Properties predicted by machine learning.

* InLa₅N₄ (P6₃/mmc, No. 194), (10-10)-oriented surface: ML-r²SCAN surface energy 0.8 J/m2
* LuSeO₃F (P2₁/m, No. 11), (001)-oriented surface, from the bulk band edges: ML-r²SCAN ionization energy 7.0 eV